Neural-network predictions for real and hypothetical materials:

Within ML-DFT (r2SCAN), K2UPuO6 (space group Fm-3m) is found to have an average electron effective mass of 9.2 m_e.